Properties predicted by machine learning for materials that may not exist

[ML-r2SCAN+rVV10 with HSE06 band edges] Hf (0001) on Ta₃N₅ (110): electron barrier = 0.2 eV
[ML-r2SCAN+rVV10 with HSE06 band edges] Ti (0001) on HfSiO₄ (100): electron barrier = 2.3 eV
[ML-r2SCAN+rVV10 with HSE06 band edges] CuZn (110) on LaScO₃ (001): electron barrier = 2.5 eV
[ML-r2SCAN+rVV10 with HSE06 band edges] Ce (111) on Ti-terminated CaTiO₃ (010): electron barrier = 0.1 eV
[ML-r2SCAN+rVV10 with HSE06 band edges] V (110) on Li₂O (111): electron barrier = 3.8 eV
[ML-r2SCAN+rVV10 with HSE06 band edges] CuZn(110) on C(110) (diamond structure): electron barrier = 4.2 eV
[ML-r2SCAN+rVV10 with HSE06 band edges] Ca (111) on Na₂O (111): electron barrier = 1.3 eV
[ML-r2SCAN+rVV10 with HSE06 band edges] NiAl (110) on PbO (001): electron barrier = 0.8 eV
[ML-r2SCAN+rVV10 with HSE06 band edges] TiAl (101) on InTaO₄ (010): electron barrier = 1.1 eV
[ML-r2SCAN+rVV10 with HSE06 band edges] Cu (111) on LiF (001): electron barrier = 6.4 eV
[ML-r2SCAN+rVV10 with HSE06 band edges] Al₃Sc (111) on LaScO₃ (010): electron barrier = 2.3 eV
[ML-r2SCAN+rVV10 with HSE06 band edges] CuPd (110) on KCl (001): electron barrier = 2.9 eV
[ML-r2SCAN+rVV10 with HSE06 band edges] Os(0001) on LaGaO3(100) (orthorhombic perovskite structure): electron barrier = 2.2 eV
[ML-r2SCAN+rVV10 with HSE06 band edges] Cu (111) on Hf-terminated SrHfO₃ (010): electron barrier = 2.6 eV
[ML-r2SCAN+rVV10 with HSE06 band edges] Rh (001) on GaPO₄ (011̄2): electron barrier = 2.7 eV
[ML-r2SCAN+rVV10 with HSE06 band edges] Tl (0001) on ThO₂ (110): electron barrier = 3.0 eV
[ML-r2SCAN+rVV10 with HSE06 band edges] Pt(111) on Ti-ended CaTiO3(010) (orthorhombic perovskite structure): electron barrier = 1.1 eV
[ML-r2SCAN+rVV10 with HSE06 band edges] Cd (0001) on CaZrO₃ (001): electron barrier = 1.8 eV
[ML-r2SCAN+rVV10 with HSE06 band edges] Os(0001) on MoO3(100) (molybdite structure): electron barrier = 0.4 eV
[ML-r2SCAN+rVV10 with HSE06 band edges] Nb(110) on YF3(001) (β-YF3 structure): electron barrier = 3.4 eV
[ML-r2SCAN+rVV10 with HSE06 band edges] Pd(111) on TiO2(001) (anatase structure): electron barrier = 0.7 eV
[ML-r2SCAN+rVV10 with HSE06 band edges] Fe(110) on Y2SiO5(001) (X2 oxyorthosilicate structure): electron barrier = 2.9 eV
[ML-r2SCAN+rVV10 with HSE06 band edges] Co (0001) on LiTaO₃ (112̄0): electron barrier = 1.5 eV
[ML-r2SCAN+rVV10 with HSE06 band edges] Pb(001) on WO3(−101) (monoclinic tungsten trioxide structure): electron barrier = 0.1 eV
[ML-r2SCAN+rVV10 with HSE06 band edges] RuAl (110) on PbO (001): electron barrier = 0.7 eV
[ML-r2SCAN+rVV10 with HSE06 band edges] Hf(0001) on CaZrO3(001) (orthorhombic perovskite structure): electron barrier = 0.9 eV
[ML-r2SCAN+rVV10 with HSE06 band edges] Ti(0001) on Hf-ended SrHfO3(010) (orthorhombic perovskite structure): electron barrier = 1.4 eV
[ML-r2SCAN+rVV10 with HSE06 band edges] Pt (001) on rutile-structured GeO₂ (101): electron barrier = 1.1 eV
[ML-r2SCAN+rVV10 with HSE06 band edges] Mo (110) on YOF (0001): electron barrier = 2.6 eV
[ML-r2SCAN+rVV10 with HSE06 band edges] CuZn (110) on SrF₂ (110): electron barrier = 3.9 eV
[ML-r2SCAN+rVV10 with HSE06 band edges] Cr (110) on LaInO₃ (100): electron barrier = 0.6 eV
[ML-r2SCAN+rVV10 with HSE06 band edges] Ga (010) on SrMoO₄ (112): electron barrier = 0.9 eV